{"formula": "RaVO3(101) slab", "sg": "P21/c, no. 14", "xc": "ML-DFT (r2SCAN)", "valence band maximum below the vacuum level [eV]": 2.37}
{"formula": "Na2Zn3F8(100) slab", "sg": "C2/m, no. 12", "xc": "ML-r²SCAN+U", "valence band maximum below the vacuum level [eV]": 6.52}
{"formula": "LiBS2(11-20) slab", "sg": "R-3c, no. 167", "xc": "ML-DFT (r2SCAN)", "valence band maximum below the vacuum level [eV]": 5.92}
{"formula": "KAcW2O8", "sg": "C2/m", "case": "(001) surface", "xc": "ML-r²SCAN+rVV10", "valence band maximum below the vacuum level [eV]": 5.71}
{"formula": "ZnGa2SiO6", "sg": "P4/mcc", "case": "(101) surface", "xc": "ML-DFT (r2SCAN)", "valence band maximum below the vacuum level [eV]": 7.19}
{"formula": "Cs4GaCdSi2(110) slab", "sg": "P-1, no. 2", "xc": "ML-r²SCAN+rVV10", "valence band maximum below the vacuum level [eV]": 1.79}
{"formula": "Cs3RbRhTe(010) slab", "sg": "Pmc21, no. 26", "xc": "ML-r²SCAN+rVV10", "valence band maximum below the vacuum level [eV]": 1.85}
{"formula": "Zr4GaSnAuO12(10-10) slab", "sg": "P31m, no. 157", "xc": "ML-DFT (r2SCAN)", "valence band maximum below the vacuum level [eV]": 5.86}